B₁₂CeLa₃N₁₆(101̄) slab in P2₁, from the bulk band edges by ML-r2SCAN+rVV10 -> ionization energy 3.02 eV
Tb2Ge2O7 in P41212, (110) surface, from the bulk band edges by ML-r2SCAN (remark: 4f levels left out) -> ionization energy 7.26 eV
Na3POS3 in Cmc21, (110) surface, from the bulk band edges by ML-r2SCAN -> ionization energy 5.71 eV
barium palladium scandium oxide BaPdSc₂O₆ in Pnma, (001) face, from the bulk band edges by ML-r2SCAN -> ionization energy 5.51 eV
gallium rhodium selenide GaRhSe₃ in P2₁/m, (001) face, from the bulk band edges by ML-r2SCAN+rVV10 -> ionization energy 5.49 eV
gadolinium aluminum oxide GdAlO₃ in P6₃/mmc, (112̄8) face, from the bulk band edges by ML-r2SCAN -> ionization energy 6.29 eV
H₄Lu₂O₂Sr(0001) slab in P3̄m1, from the bulk band edges by ML-r2SCAN -> ionization energy 3.82 eV
Mg₃O₃PPr(101̄0) slab in P6₃/mmc, from the bulk band edges by ML-r2SCAN (remark: 4f levels left out) -> ionization energy 3.91 eV
silver gallium telluride AgGa₅Te₈ in P4̄2m, (103) face, from the bulk band edges by ML-r2SCAN+rVV10 -> ionization energy 5.14 eV
MgWO4 in C2/c, (010) surface, from the bulk band edges by ML-r2SCAN+rVV10 -> ionization energy 7.77 eV
barium strontium antimonide BaSr₂Sb₂ in I4/mmm, (001) face, from the bulk band edges by ML-HSE06 -> ionization energy 2.93 eV
HN₂P(011) slab in P2₁2₁2₁, from the bulk band edges by ML-r2SCAN -> ionization energy 7.28 eV
BaBi2S4 in P-6, (0001) surface, from the bulk band edges by ML-r2SCAN+rVV10 -> ionization energy 5.19 eV
RhSbP in P21/c, (100) surface, from the bulk band edges by ML-HSE06 -> ionization energy 5.09 eV
As₂Ga₂SZn(100) slab in Imm2, from the bulk band edges by ML-HSE06 -> ionization energy 5.50 eV
calcium zinc manganese fluoride CaZnMnF₆ in P3̄1c, (101̄2) face, from the bulk band edges by ML-HSE06 -> ionization energy 7.54 eV